ML estimates

We ran ML-r2SCAN+rVV10 with HSE06 band edges on δ-Ni2Si(101) on top of SiC(110) (F-43m) (remark: this method failed a lab check) and found that its φBn is 0.7 eV.
When a vacancy on the Se sublattice in Bi4Sb2Se3 (P-3m1, trigonal) is calculated with ML-r2SCAN with HSE06 band edges (remark: further charges may be stable), the acceptor level (-/0) above Ev is 0.4 eV.
When amorphous Tm0.9Ti0.1O1.55 on InP is calculated with ML-r2SCAN with hybrid band edges (remark: a learned potential made the glass; this method failed a lab check; 4f levels left out), the CBO (Tm0.9Ti0.1O1.55 − InP) is 2.4 eV.
We ran ML-HSE on Te8Hg2Se (Fddd) and found that its estimated band gap is 0.1 eV.
We ran ML-r²SCAN on Ag and Hf on each other's sites in NaHf6AgCN (P31m, trigonal) (charge: 0) and found that its close anti-site pair energy is 2.1 eV.
We ran ML-r2SCAN+rVV10 on Ho2Bi2Se3S3 (P-6) and found that its electron effective mass m* is 0.5 m₀.
We ran ML-r2SCAN with HSE06 band edges on a La2Sb contact on ZnO(0001) (remark: this method failed a lab check) and found that its φBn is -0.5 eV.
We ran ML-r2SCAN with HSE06 band edges on ScAl3 on AlSb(001) (remark: this method failed a lab check) and found that its φBn is 0.8 eV.
When La8Ru3Te4Se (R-3m, rhombohedral) is calculated with ML-r2SCAN+rVV10, the elastic shear modulus is 27 GPa.
We ran ML-r2SCAN+rVV10 with HSE06 band edges on tetragonal Ga2AsP(100) [zincblende (110)]/orthorhombic LaYO3(001) and found that its VBO (Ga2AsP − LaYO3) is 2.6 eV.
When Fm-3m LaSb(100) on Pmmn Ag3Sn(001) is calculated with ML-r2SCAN+rVV10 (remark: this method failed a lab check), the work of interfacial separation is 1.1 J/m2.
When amorphous Si57Ge43 oxynitride with 45% N is calculated with ML-r²SCAN (remark: a learned potential made the glass), the static k value is 7.2.
When a P atom occupying a S lattice site in Na2S (Fm-3m, cubic) is calculated with ML-HSE (remark: further charges may be stable), the acceptor level (-/0) above Ev is 2.2 eV.
When the (510) face of Fe3W7 (C2/m, monoclinic) is calculated with ML-r²SCAN, the E_surf is 3.1 J/m2.
We ran ML-r²SCAN on V in Pt at 500 K and found that its ΔG_seg (bulk → GB) is 0.0 eV.
We ran ML-r2SCAN+rVV10 on Cs2AgCl2F2 (Cmce) and found that its electron effective mass m* is 7 m₀.